# Values estimated by a neural network (not simulated directly)

According to ML-r2SCAN+rVV10, Cs3SbP2 [C2/c, #15] has a valence-band hole effective mass of 2.2 m₀.
According to ML-r2SCAN+rVV10, without spin-orbit coupling, averaged at 300 K, over all directions, YLu3S6 [Pnma] has a mean hole effective mass m_h* of 0.8 m₀.
According to ML-r2SCAN+U+rVV10, Y2CrVO8 [Pbam, #55] has a valence-band hole effective mass of 5 m₀.
According to ML-r2SCAN+rVV10, RbNaTeSF10 [Pbcm] has a valence-band hole effective mass of 14 m₀.
According to ML-r2SCAN+U, InAl2GeO6 [P-1] has a valence-band hole effective mass of 5 m₀.
According to ML-r2SCAN+U, Na6Co7Ge3IrO21 [C2/c, #15] has a valence-band hole effective mass of 10 m₀.
According to ML-r²SCAN, Li2NbBiO8 [Imm2, #44] has a valence-band hole effective mass of 2.7 m₀.
According to ML-r²SCAN, Na4CdHgGeOF10 [P42/m, #84] has a valence-band hole effective mass of 5 m₀.
According to ML-r2SCAN+rVV10, Zn2Be4SeS5 [Cm, #8] has a valence-band hole effective mass of 0.7 m₀.
According to ML-r2SCAN+rVV10, Ge13H15NO6 [P-1, #2] has a valence-band hole effective mass of 2.4 m₀.
At the ML-r2SCAN+U+rVV10 level, K3Na6Mn3V2Pb4Br30 [P1] shows a valence-band hole effective mass of 6 m₀.
At the ML-r2SCAN+rVV10 level, Li2MgCl4 [I-4, #82] shows a valence-band hole effective mass of 5 m₀.
At the ML-r2SCAN+rVV10 level, HgMo2Te4 [R-3m, #166] shows a valence-band hole effective mass of 1.2 m₀.
According to ML-r²SCAN, Pb3CaRu2O9 [P63/mmc, #194] has a valence-band hole effective mass of 2.3 m₀.
At the ML-r²SCAN level, K2CuAs2O7 [Pnma, #62] shows a valence-band hole effective mass of 12 m₀.
According to ML-r2SCAN+rVV10, Fr2K4Mg3Mn3Br18 [R3, #146] has a valence-band hole effective mass of 7 m₀.